Every entry in this file is a machine-learned estimate of what the listed functional would return, not a calculated or measured result. Some random noise has been added.

For a film of Sn(100) on CoSi2(111) with hydrogen at a dose of 9.8e14 cm^-2 at the interface (remark: not checked against measurements), the estimated DFT (r2SCAN) impurity-modified work of separation is about 0.27 J m⁻².
[estimated r²SCAN+rVV10] The relaxed work of separation (cost per unit area of detaching the film, with the impurity on the more favourable face) for Sn(100) on TiN(001) with 4.5 carbon atoms per square nanometre trapped beneath the film (remark: this method has passed no lab check, and failed one on pairs that react) is about 0.9 J m⁻².
Going by estimated r²SCAN+rVV10, the interfacial work of separation for the Al3Sc(111)/rock salt-type TaN(001) interface after the addition of 3.5 hydrogen atoms per square nanometre (remark: this method has passed no lab check, and failed one on pairs that react) should be about 1.7 J m⁻².
Estimated r²SCAN+rVV10 relaxed separation work (lower of the values for leaving the impurity on the film or on the substrate) for the Al(001)/HfC(110) interface after the addition of sulfur impurities at 1.3e15 cm⁻² (remark: this method has passed no lab check, and failed one on pairs that react): about 1.9 J m⁻².
We consider the Ni(111)/MgGa2O4(001) boundary decorated with a sheet density of 4.3e14 boron atoms per cm² (remark: this method failed a lab check: a work of adhesion's change between two substrates), for which the estimated r²SCAN+rVV10 interfacial work of separation is about 1.9 J m⁻².
Next is the Zr(0001)/TiSi(110) junction incorporating carbon at 8.1 atoms per nm² (remark: this method has passed no lab check, and failed one on pairs that react), where estimated r²SCAN+rVV10 puts the relaxed work of adhesion at about 2.5 J m⁻².
In this work, the impurity-modified work of separation for an interface holding carbon at a coverage of 2/3 ML between Mg(0001) and Ti2N(111) (remark: this method has passed no lab check, and failed one on pairs that react) at the estimated r²SCAN+rVV10 level is about 2.2 J m⁻².
Note on the Sn(100)/HfGeO4(001) stack with an amount of fluorine equivalent to 0.40 ML between the layers (remark: this method failed a lab check: a work of adhesion's change between two substrates): relaxed separation energy per unit area with estimated r²SCAN+rVV10 is 1.2 J m⁻².
Based on estimated r²SCAN+rVV10, the work of adhesion (energy per area to part the interface into relaxed surfaces, leaving the impurity where the energy is lower) for the Co(0001)/MoSi2(001) boundary decorated with 6.5 carbon atoms per square nanometre (remark: this method has passed no lab check, and failed one on pairs that react) is estimated at about 3.4 J m⁻².
At the estimated DFT (r2SCAN) level, the relaxed adhesion energy (work per area to split the interface, minimized over which surface keeps the impurity) for a layer of Pd(111) on a substrate of Si2N2O(110) with sulfur at 11.9 atoms per nm² sandwiched between them (remark: not checked against measurements) is 0.8 J m⁻².
Question: For an overlayer of Rh(001) on PdCoO2(01-12) with magnesium at a dose of 2.3e14 cm^-2 at the buried interface (remark: this method has passed no lab check, and failed one on pairs that react), what is the relaxed film-substrate work of separation in estimated r²SCAN+rVV10? Answer: about 2.4 J m⁻².
Estimated r²SCAN+rVV10 | the In(101)/baddeleyite-type ZrO2(001) junction incorporating chlorine at a dose of 1.4e15 cm^-2 (remark: this method failed a lab check: a work of adhesion's change between two substrates) | interfacial work of separation | 0.4 J m⁻²
The relaxed adhesion energy (work per area to split the interface, minimized over which surface keeps the impurity) obtained with estimated DFT (r2SCAN) for Pd(111) deposited over boron at a dose of 8.7e14 cm^-2 on RuO2(100) (remark: not checked against measurements) is 2.5 J m⁻².
Within estimated r²SCAN+rVV10, the relaxed work of separation (cost per unit area of detaching the film, with the impurity on the more favourable face) for Co(0001) on ThO2(111) with oxygen impurities at 4.2e14 cm⁻² between them (remark: this method failed a lab check: a work of adhesion's change between two substrates) comes to about 1.0 J m⁻².
With estimated r²SCAN+rVV10, the work of separation (relaxed, with the impurity staying on whichever surface gives the lower energy) for a layer of Au(111) on a substrate of NbN(001) with 8.4 atoms of nitrogen per square nanometre sandwiched between them (remark: this method has passed no lab check, and failed one on pairs that react) is 1.07 J m⁻².
System: the Cu(111)/B-ended HfB2(0001) junction incorporating a sheet density of 9.2e14 oxygen atoms per cm² (remark: not checked against measurements); functional: estimated DFT (r2SCAN); relaxed separation energy per unit area: 1.3 J m⁻².
